# Learned estimates of DFT results for known or invented materials

We ran ML-r2SCAN with HSE06 band edges on Bi on Se's site in ZnAlAsSe (R3m) (in the growth that favours it most) (remark: further charges may be stable) and found that its E_f(q = +1, E_F = E_VBM) is 1.44 eV.

We ran ML-r2SCAN with HSE06 band edges on Cl on S's site in RbAg3S2 (C2/m) (in the growth that favours it most) (remark: further charges may be stable) and found that its E_f(q = +1, E_F = E_VBM) is 0.45 eV.

We ran ML-r2SCAN with HSE06 band edges on Al on Be's site in MgBeS2 (I-42d) (in the growth that favours it most) (remark: further charges may be stable) and found that its E_f(q = +1, E_F = E_VBM) is -2.67 eV.

When a substitutional I impurity at the Te site (I_Te) in Ge₂SiTe₃ (C2/m, #12) (under the most favorable growth conditions for the defect) is calculated with ML-r2SCAN+rVV10 with HSE06 band edges (remark: further charges may be stable), the E_f(q = +1, E_F = E_VBM) is 1.32 eV.

When Al on Zn's site in Mg2Zn3Fe10O20 (P21) (in the growth that favours it most) is calculated with ML-r2SCAN with HSE06 band edges (remark: further charges may be stable), the E_f(q = +1, E_F = E_VBM) is -2.10 eV.

When La on Cu's site in LaCu3Se3 (R-3) (in the growth that favours it most) is calculated with ML-r2SCAN with HSE06 band edges (remark: further charges may be stable), the E_f(q = +1, E_F = E_VBM) is 3.43 eV.

We ran ML-r2SCAN+rVV10 with HSE06 band edges on a substitutional Li impurity at the Ca site (Li_Ca) in calcium monoselenide (CaSe) (Fm-3m, #225) (under the most favorable growth conditions for the defect) (remark: further charges may be stable) and found that its E_f(q = +1, E_F = E_VBM) is 1.55 eV.

We ran ML-r2SCAN+rVV10 with HSE06 band edges on O on P's site in In2AsP (R3m) (in the growth that favours it most) (remark: further charges may be stable) and found that its E_f(q = +1, E_F = E_VBM) is 1.13 eV.

We ran ML-r2SCAN+rVV10 with HSE06 band edges on a substitutional Cl impurity at the Se site (Cl_Se) in In₃AsSe₃ (Cm, #8) (under the most favorable growth conditions for the defect) (remark: further charges may be stable) and found that its E_f(q = +1, E_F = E_VBM) is -0.33 eV.

When a substitutional Zr impurity at the Bi site (Zr_Bi) in dibismuth triselenide (Bi₂Se₃) (R-3m, #166) (under the most favorable growth conditions for the defect) is calculated with ML-r2SCAN+rVV10 with HSE06 band edges (remark: further charges may be stable), the E_f(q = +1, E_F = E_VBM) is -0.45 eV.

We ran ML-r2SCAN+rVV10 with HSE06 band edges on interstitial H (Hᵢ) in Ba₃Ge₂As₄ (C2/c, #15) (under the most favorable growth conditions for the defect) (remark: further charges may be stable) and found that its E_f(q = +1, E_F = E_VBM) is 0.51 eV.

We ran ML-r2SCAN with HSE06 band edges on a substitutional F impurity at the S site (F_S) in Sc₂SeS₂ (Immm, #71) (under the most favorable growth conditions for the defect) (remark: further charges may be stable) and found that its E_f(q = +1, E_F = E_VBM) is -0.64 eV.

We ran ML-r2SCAN+rVV10 with HSE06 band edges on Sn on Pd's site in Sr12As3P3Pd4 (P312) (in the growth that favours it most) (remark: further charges may be stable) and found that its E_f(q = +1, E_F = E_VBM) is 0.52 eV.

When a substitutional Al impurity at the Mg site (Al_Mg) in 6H-perovskite Ba₃MgSb₂O₉ (under the most favorable growth conditions for the defect) is calculated with ML-r2SCAN with HSE06 band edges (remark: further charges may be stable), the E_f(q = +1, E_F = E_VBM) is -2.46 eV.

We ran ML-r2SCAN with HSE06 band edges on a substitutional F impurity at the O site (F_O) in KTlO₂ (R-3m, #166) (under the most favorable growth conditions for the defect) (remark: further charges may be stable) and found that its E_f(q = +1, E_F = E_VBM) is -1.23 eV.

When a substitutional Mg impurity at the Li site (Mg_Li) in potassium lithium molybdate (KLiMoO₄) (Cc, #9) (under the most favorable growth conditions for the defect) is calculated with ML-r2SCAN with HSE06 band edges (remark: further charges may be stable), the E_f(q = +1, E_F = E_VBM) is -3.57 eV.